crystal  symmetry  case  method  remark  result
Na₂₄N₃₁  Pm  -  ML-r2SCAN meta-GGA  -  bulk modulus B 33.1 GPa
RhBiSe  P2₁3  point defect O_Se  ML-HSE06 hybrid DFT  further charges may be stable  ε(0/-1) − Ev 1.02 eV
AlGa₂La₂  C2/c  -  ML-r2SCAN meta-GGA  -  ħω_p 2.46 eV
SrHfO3/Ba0.5Ca0.5TiO3 on La0.5Bi0.5ScO3(001)  -  -  an ML model of a dielectric-dependent hybrid+SOC  this method failed a lab check  electron barrier from SrHfO₃ into Ba₀.₅Ca₀.₅TiO₃ -2.35 eV
Ta₄Ba₅O₁₅  P-3c1  point defect V_Ba×, barium-rich environment  ML-r2SCAN meta-GGA  -  E_f 9.51 eV
TiBa₂S₄  P2₁/m  point defect N_S, at the chemical potential limit most favorable to the defect  ML-r2SCAN+rVV10 with HSE06 band edges  further charges may be stable  formation energy with the Fermi level at midgap 2.46 eV
La5Si3 on H-terminated diamond(001)  -  -  ML-r2SCAN meta-GGA  -  areal energy density of the interface 1.07 J/m2
HfW₂(110)/AlGaN₂(110) [wurtzite (10-10)] interface, fit 2  -  -  ML-r2SCAN+rVV10 with HSE06 band edges  this method failed a lab check  barrier height ΦBn 1.60 eV
CoSi₂(111)/TmN(100) interface  -  -  ML-r2SCAN+rVV10 with HSE06 band edges  this method failed a lab check; 4f levels left out  barrier height ΦBn -0.14 eV
largely disordered Ru₃Lu/amorphous ZrO₂, with 4.5 interfacial O atoms per nm²  -  -  ML-r2SCAN meta-GGA  a learned potential made the glass  work of separation W_sep without relaxation 4.15 J/m2
junction between La₀.₅Bi₀.₅Ga₀.₅Sc₀.₅O₃ and Sr₀.₅Ca₀.₅Hf₀.₇₅Sn₀.₂₅O₃ on a (001) GdScO₃ substrate  -  -  an ML model of a dielectric-dependent hybrid+SOC  this method failed a lab check  hole barrier from La₀.₅Bi₀.₅Ga₀.₅Sc₀.₅O₃ into Sr₀.₅Ca₀.₅Hf₀.₇₅Sn₀.₂₅O₃ 1.33 eV
KZr₅O₄Mo₂  P4/mmm  -  ML-GGA-PBEsol  -  estimated electronic band gap 0.00 eV
BiSr₄AsO  Cmcm  -  ML-r2SCAN+rVV10  -  mh* 0.43 mₑ
K₂MnN₄H₈  P1  -  ML-r2SCAN meta-GGA  -  mh* 6.8 mₑ
MnPdSi  F-43m  -  ML-r2SCAN meta-GGA  -  rigidity modulus 28.4 GPa
NiCa₄O₅  R-3m  -  ML-r2SCAN+U  -  rigidity modulus 82 GPa
Sr9La3Nb3Cu2O22  P21/m  Nb vacancy, in the growth that favours it most  ML-r2SCAN with HSE06 band edges  further charges may be stable  formation energy with the Fermi level at midgap 0.43 eV
BP(110)/LuSi interface  -  -  ML-r2SCAN meta-GGA  -  areal energy density of the interface 0.79 J/m2
Be₂K₂Rb₄O₅  C2/m  -  ML-r2SCAN meta-GGA  -  E_f -1.79 eV/atom
glassy Si-Y-O (cation ratio Si:Y = 75:25)  -  -  ML-r2SCAN meta-GGA  a learned potential made the glass  ΔE_form -3.12 eV/atom
Nb2Se3 on ZnSe(001)  -  -  ML-r2SCAN meta-GGA  -  areal energy density of the interface 0.78 J/m2
Au₂NiTe₂  Ibam  point defect V_Au×, gold-rich environment  ML-r2SCAN meta-GGA  -  E_f 0.17 eV
junction between SiGe (Ge content 43.75%) and SiGe (Ge content 18.75%) on a (001) Si₀.₂₅Ge₀.₇₅ substrate  -  -  ML-HSE06+SOC  this method failed a lab check  electron barrier from Si₀.₅₆₂₅Ge₀.₄₃₇₅ into Si₀.₈₁₂₅Ge₀.₁₈₇₅ -0.23 eV
PaIn₃Sr₂Se₆  C2/m  -  ML-r2SCAN and r2SCAN+rVV10  -  static relative permittivity 24.8